Estimates, from a fitted model

# ML-estimated elastic constant C44 [GPa]; ML-estimated volume per atom [Å³]; ML-estimated Debye temperature [kelvin]
OAu: 23.5, 14.35, 180
Rh4BiSm: 60, 17.47, 230
Fe0.93Mn0.07 [Fm-3m]: 122, 11.99, 450
MgHo2O4: 81, 13.07, 440
Rb4Na2Si2NiO8: 19.7, 16.21, 320
N0.86Ta1.94Zr0.06: 144, 13.61, 390
ZrAl0.047N0.893: 133, 12.47, 570
Ga2Na3Cs2Cl11: 7.4, 27.9, 180
Ta2Hf: 37.4, 19.73, 190
Ni2LaCO2: 49.1, 12.78, 380
Ni0.4Rh1.6: 161, 13.30, 450
Pb3MnNb2O9: 56, 13.66, 330
Mo2N3 [No. 194]: 160, 10.27, 640
Ba2.0475Sr0.8775Ca0.081Mg0.069Al1.9Si3O12: 56, 12.96, 510
Nb0.2Mo0.8: 96, 15.94, 420
InAsS4 [No. 82]: 19.3, 24.8, 200
Tm2Li4Te5: 21.4, 26.6, 210
Ti3Tb2Se7S2: 25.7, 22.2, 240
WHf: 81, 18.70, 270
MnAl0.2Tl0.8Cu2: 59, 14.96, 230
ordered Sn0.5Si0.5O2: 75, 11.61, 570
CdIr: 79, 16.36, 250
Mo3Sb6.52Te0.48: 68, 22.2, 280
MnCoCr: 110, 12.09, 450
BaRbF3 [No. 221]: 13.9, 22.0, 250
EuNi2: 38.8, 16.00, 240
Ce0.05Y0.95Ag: 33.8, 23.9, 240
Ba2.4Bi0.1F0.6: 8.2, 48.0, 120
PtCoNi: 104, 12.50, 330
SiB2P5 [No. 140]: 61, 14.66, 580
MgY6Ge5: 54, 23.2, 350
AlKSe2: 10.6, 28.3, 190